A fitted model's guesses.

[ML-r²SCAN] Zr₂Cu₃Ni₆H₃Pt₆ [P422, No. 89]: atomisation energy per atom including spin-orbit effects = 4.8 eV per atom
[ML-r²SCAN] Sc₃Zn₂In [P4/mmm, No. 123]: atomisation energy per atom including spin-orbit effects = 3.3 eV per atom
[ML-r²SCAN] Li₃Ca₂Ni₃N₃ [P2/m, No. 10]: atomisation energy per atom including spin-orbit effects = 3.9 eV per atom
[ML-r²SCAN] SrBO2(OH) [R3c]: atomisation energy per atom including spin-orbit effects = 5.7 eV per atom
[ML-r²SCAN] La4ZnSn3 [Pmm2]: atomisation energy per atom including spin-orbit effects = 4.0 eV per atom
[ML-r²SCAN] Sr₁₅TaPdRhO₁₅ [P2, No. 3]: atomisation energy per atom including spin-orbit effects = 5.3 eV per atom
[ML-r²SCAN] La₂Ir₆SiB [C222, No. 21]: atomisation energy per atom including spin-orbit effects = 6.4 eV per atom
[ML-r2SCAN+rVV10] KAg2OsCl8 [P2/m]: atomisation energy per atom including spin-orbit effects = 3.1 eV per atom
[ML-r²SCAN] LaIrTiO [P4/nmm]: atomisation energy per atom including spin-orbit effects = 6.4 eV per atom
[ML-r²SCAN] Bi₂Au₇ [P3̄1m, No. 162]: atomisation energy per atom including spin-orbit effects = 3.1 eV per atom
[ML-r²SCAN] PuSiTe [P4/nmm, No. 129]: atomisation energy per atom including spin-orbit effects = 4.2 eV per atom
[ML-r²SCAN] BaCa₃Sb₂Rh₄Au₃ [Pnma, No. 62]: atomisation energy per atom including spin-orbit effects = 4.2 eV per atom